interface of PbTiO3 with KTa0.25Nb0.75O3 on LaAlO3(001); an ML model of a dielectric-dependent hybrid + spin-orbit coupling (remark: this method failed a lab check); valence band step from the second layer to the first layer 1.40 eV
interface of AgTaO3 with AgSbO3 on La0.5Bi0.5Ga0.75Sc0.25O3(001); an ML model of a dielectric-dependent hybrid + spin-orbit coupling (remark: this method failed a lab check); valence band step from the second layer to the first layer -0.03 eV
β-AlGaO3/β-Al1.5In0.25Ga0.25O3 on β-Al0.75In0.5Ga0.75O3(010); an ML model of a dielectric-dependent hybrid + spin-orbit coupling (remark: this method failed a lab check); valence band step from the second layer to the first layer 0.22 eV
interface of Ca0.5Pb0.5ZrO3 with Sr0.5Ca0.5Zr0.75Ti0.25O3 on Ca0.5Pb0.5ZrO3(001); an ML model of a dielectric-dependent hybrid + spin-orbit coupling (remark: this method failed a lab check); valence band step from the second layer to the first layer 1.30 eV
Sr0.5Ca0.5Zr0.75Hf0.25O3/PbTiO3 on BaTiO3(001); an ML model of a dielectric-dependent hybrid + spin-orbit coupling (remark: this method failed a lab check); valence band step from the second layer to the first layer -1.62 eV
interface of β-(Al0.375Ga0.625)2O3 with β-Al0.5In0.25Ga1.25O3 on β-Al1.25Ga0.75O3(001); an ML model of a dielectric-dependent hybrid + spin-orbit coupling (remark: this method failed a lab check); valence band step from the second layer to the first layer -0.18 eV
interface of β-(Al0.75Ga0.25)2O3 with β-AlGaO3 on β-Ga2O3(010); an ML model of a dielectric-dependent hybrid + spin-orbit coupling (remark: this method failed a lab check); valence band step from the second layer to the first layer -0.12 eV
interface of β-Al0.25In0.5Ga1.25O3 with β-AlGaO3 on β-In0.5Ga1.5O3(001); an ML model of a dielectric-dependent hybrid + spin-orbit coupling (remark: this method failed a lab check); valence band step from the second layer to the first layer 0.18 eV